Fm-3m Pt(110) on Pnma YScO3(001)
functional: ML-r2SCAN+rVV10 with HSE06 band edges
remark: this method failed a lab check
n-type SBH: 4.1 eV